According to ML-r2SCAN, the Ta(Cd) alloy at 450 K has a free energy of solute segregation to grain boundaries of -0.4 eV.
At the ML-r2SCAN level, RuGaAl (space group I4mm) shows a predicted band gap E_g of 0.1 eV.
According to ML-r2SCAN+rVV10, a (21-31)-oriented surface of rhombohedral ordered Ba0.8Ca1.2NF (space group R-3) has a surface energy of 0.7 J m⁻².
According to ML-r2SCAN, the Al(Mn) alloy at 500 K has a free energy of solute segregation to grain boundaries of -0.1 eV.
At the ML-r2SCAN level, orthorhombic Ge2LaNi9 (space group Pnma) shows an intraband plasma frequency of 2.3 eV.
According to ML-r2SCAN+rVV10, orthorhombic AsBBa3S7 (space group Pnma) has a hole effective mass m_p* of 1.7 m_0.
According to an ML model of a dielectric-dependent hybrid with spin–orbit coupling, the junction between BaTi0.75Zr0.25O3 and SrHf0.25Zr0.75O3, (001) orientation, at the in-plane lattice constant of BaSnO3 (remark: this method failed a lab check) has a band offset CBM(second layer) − CBM(first layer) of 2.1 eV.
At the ML-r2SCAN with HSE06's shift level, amorphous B13Ge16Te71 (remark: a learned potential made the glass; this method failed a lab check) shows a predicted Tauc gap energy E_T of 0.7 eV.